Surrogate-model predictions

With surrogate HSE06, we obtain for the Sc_Mo-Cu_i pair in bulk 2H-MoS2 a charge-neutral pair binding energy of 1.9 eV.